Estimates, from a fitted model

# ML-estimated static dielectric constant; ML-estimated indentation hardness [gigapascals]; ML-estimated band gap [electron volts]; ML-estimated energy of formation [eV per atom]; ML-estimated Debye temperature [K]
B₃Ca₄PrS₁₀, 11.2 3.1 3.1 -1.6 320
Tm2NiB4O10, 10.8 13 4.2 -3.0 630
DyGaO₁₂Rb₂Si₄, 7.0 6.8 6.4 -3.0 440
copper trifluoride, 6.9 3.0 2.7 -1.6 370
tellurium(VI) fluoride, 3.94 1.2 6.9 -2.1 180
Ge3As4, 17.5 4.6 0.8 -0.07 280
ZnH2, 9.0 1.8 4.6 0.04 330
S₃ScSm, 21.4 3.5 2.0 -2.3 330
PbSn0.34Ti0.66O3, 532 3.9 3.5 -2.2 310
I₂Nb₃O₁₄Rb₃, 23.3 3.3 3.4 -2.0 290
Mg₃Nd₆O₂₆Te₃Zr₄, 19.0 8 3.9 -3.1 420
SbHfAlO6, 14.7 14 4.9 -2.9 620
AlLa₃Nb₄O₁₆, 26.4 7.0 4.1 -3.3 420
BrErS, 9.7 1.8 3.8 -2.3 190
Cd₀.₉₇Ba₀.₀₃F₂, 8.1 1.6 6.9 -2.5 320
Ti0.8Si0.2O2, 25.8 10 3.3 -3.2 650
CaMg₀.₁₅Cd₂.₈₅C₄O₁₂, 10.7 3.5 5.0 -1.8 400
Ba₁₃Er₈O₃₇Pt₄Zn₄, 17.6 8 2.9 -2.8 360
Ba2NdTaO6, 38.9 6.4 4.4 -3.4 360
Mg₈MnO₂₀S₂Sr₄, 8.7 6.5 3.2 -2.8 490
O₆PbSSi, 22.1 3.6 5.1 -2.0 360
åkermanite-type CuO₇Si₂Sr₂, 8.0 9 3.3 -2.9 460
NaO₄VZn, 8.1 4.6 3.0 -2.2 400
NiSeWO6, 11.1 4.6 3.3 -1.5 350
AsBO₃Sr₃, 11.3 4.9 2.7 -2.6 330
AsIMo₃O₄, 11.7 6.9 1.1 -1.5 270
chromium(III) hydride, 13.3 5.5 2.5 0.09 650
CoO₆SbTi, 19.1 11 1.9 -2.1 610
O₁₂P₄SrV₂, 7.5 9 2.3 -2.7 460
Fd-3m Ni0.17Cu0.83Al2O4, 9.3 15 2.7 -2.7 670
ZrMnO4, 22.2 14 1.9 -2.8 620
CaNiO₂, 12.8 6.8 2.7 -2.2 530